Estimates for ideal, clean interfaces

compound, theory, work of separation W_sep [J m-2]
P4_12_12 TeO2(110)/Immm K2PtS2(001), ML-estimated r2SCAN+rVV10, 0.8